Read every value below as a machine-learned estimate of what the stated method would give, not as a calculation or measurement. Some random noise has been added.

ML-estimated HSE puts the binding energy (positive if they attract) (between neutral defects) for the Br_Sb–S_Sb pair in zinc blende gallium antimonide at 0.0 eV.
In the ML-estimated HSE description of Al incorporated on the W sublattice paired with the Fe interstitial (Al_{W}–Fe_{i}) in 2H-WS2, the binding energy Eb for neutral defects (positive if bound) is 1.2 eV.
With exchange and correlation described by ML-estimated HSE, the E_bind (neutral pair from neutral constituents, isolated defects minus complex) for interstitial Al next to interstitial Zn in zinc-blende GaSb (F-43m) is 1.1 eV.
The table lists the ML-estimated HSE pair binding energy (neutral pair from neutral constituents, energy released on pairing) for a pair made of substitutional Te and substitutional vanadium in cubic diamond (C) as 3.46 eV.
When an interstitial Pd atom neighboring a S-on-O substitution (Pd_i–S_O) in bixbyite In2O3 is treated with ML-estimated HSE, the binding energy (positive if they attract) (between neutral defects) is 0.48 eV.
The binding energy (positive if they attract) (between neutral defects) that ML-estimated HSE assigns to the (Cu_{i} + Li_{i}) complex in tetragonal SrTiO3 (I4/mcm) is 0.96 eV.
ML-estimated HSE puts the binding energy (positive if they attract) (between neutral defects) for the N-W pair (N_As–W_i) in zinc-blende AlAs (No. 216) at 0.32 eV.
At the ML-estimated HSE level, the pairing energy for neutral pair from neutral constituents (positive if bound) for the W_Ga-Niᵢ complex in wurtzite GaN is 1.13 eV.
The ML-estimated HSE result for the pair binding energy (neutral defects, energy released on pairing) of Pt on Ca's site next to interstitial Cr in CaF2 (Fm-3m) is 3.1 eV.
The ML-estimated HSE result for the binding energy Eb (positive if bound) for neutral defects of Nb on Hf's site next to interstitial W in HfO2 (Pca21) is 1.21 eV.
Method: ML-estimated HSE; property: binding energy for neutral pair from neutral constituents (isolated defects minus complex); structure: the vacancy–Sn complex ($\mathrm{V_{Se}}$–$\mathrm{Sn_{W}}$) in 2H-WSe$_{2}$ (P6$_{3}$/mmc); value: 1.48 eV.
Result for the Ta_{N}-Sb_{O} associate in sinoite (Si2N2O), ML-estimated HSE level, binding energy (positive if they attract) (between neutral defects): about 0.85 eV.
For silver substituting for scandium complexed with platinum substituting for scandium (AgSc–PtSc) in cubic Sc₂O₃, the association energy (neutral pair from neutral constituents, positive = bound) at the ML-estimated HSE level of theory is about 0.48 eV.
With ML-estimated HSE, the pair binding energy (neutral defects, energy released on pairing) for a substitutional B impurity at the Mo site neighboring a substitutional Ca impurity at the Mo site in 2H-MoS2 is 1.3 eV.
Note that the ML-estimated HSE binding energy (positive if they attract) (between neutral defects) for a defect pair of a sulfur dopant on a nitrogen site and interstitial vanadium in hexagonal boron nitride is 1.2 eV.
In this work, the pairing energy (positive means attraction) for neutral pair from neutral constituents for Au on N's site next to interstitial Mn in Si2N2O (Cmc21) at the ML-estimated HSE level is 3.2 eV.
The ML-estimated HSE result for the E_bind (energy released on pairing) for neutral pair from neutral constituents of a vacancy–Pt defect pair (V_{O}–Pt_{Al}) in rhombohedral LAO (R-3c) is about 2.4 eV.
The binding energy (energy released when two neutral defects form a neutral pair) obtained with ML-estimated HSE for one C atom adsorbed on the sheet paired with Be at a site normally held by W at nearest-neighbour distance in WSe2 monolayer is 2.57 eV.
